Surrogate-model predictions

{"compound": "zinc-blende gallium(III) arsenide", "system": "Ga-site Hf next to Ga-site Ta", "method": "ML-estimated HSE06", "remark": "shallow levels aren't counted", "E(+3/+2) - E_VBM [eV]": 0.3}
{"compound": "monoclinic gallium(III) oxide", "system": "Ga-site La next to a Ga vacancy", "method": "surrogate HSE06", "remark": "shallow levels aren't counted", "E(-2/-3) - E_VBM [eV]": 2.28}
{"compound": "baddeleyite (zirconium dioxide)", "system": "Zr-site W next to Zr-site Y", "method": "estimated HSE06", "remark": "shallow levels aren't counted", "E(+1/0) - E_VBM [eV]": 3.16}
{"compound": "ordered Hf0.5Zr0.5O2", "space_group": "Pc, No. 7", "system": "Hf-site Mg next to a Hf vacancy, atomically ordered alloy", "method": "ML-estimated HSE06", "remark": "shallow levels aren't counted", "E(-4/-6) - E_VBM [eV]": 2.4}
{"compound": "BN", "space_group": "F-43m", "system": "interstitial Cl next to interstitial vanadium (V, which isn't a vacancy)", "method": "estimated HSE06", "remark": "shallow levels aren't counted", "E(+3/+2) - E_VBM [eV]": 1.47}
{"compound": "wurtzite gallium(III) nitride", "system": "Cl in an interstitial position next to F in an interstitial position", "method": "estimated HSE06", "remark": "shallow levels aren't counted", "E(0/-1) - E_VBM [eV]": 2.93}
{"compound": "alpha-Al2O3", "space_group": "R-3c", "system": "K on Al's site next to Zn on Al's site", "method": "ML-HSE06", "remark": "shallow levels aren't counted", "E(-2/-3) - E_VBM [eV]": 2.78}
{"compound": "monoclinic HfO2", "space_group": "P21/c", "system": "Sc on Hf's site next to Ta on Hf's site", "method": "estimated HSE06", "remark": "shallow levels aren't counted", "E(-1/-2) - E_VBM [eV]": 5.39}
{"compound": "cubic Sc2O3", "space_group": "Ia-3", "system": "Cu on Sc's site next to Zr on Sc's site", "method": "estimated HSE06", "remark": "shallow levels aren't counted", "E(+2/+1) - E_VBM [eV]": 0.37}
{"compound": "2H-aluminum nitride", "system": "Al-site Ti next to Fe in an interstitial position", "method": "ML-estimated HSE06", "remark": "shallow levels aren't counted", "E(+1/0) - E_VBM [eV]": 3.47}
{"compound": "C", "space_group": "Fd-3m", "system": "N on C's site next to interstitial K", "method": "estimated HSE06", "remark": "shallow levels aren't counted", "E(+1/0) - E_VBM [eV]": 2.76}
{"compound": "diamond cubic silicon", "space_group": "Fd-3m, No. 227", "system": "C in an interstitial position next to Ni in an interstitial position", "method": "surrogate HSE06", "remark": "shallow levels aren't counted", "E(0/-1) - E_VBM [eV]": 0.98}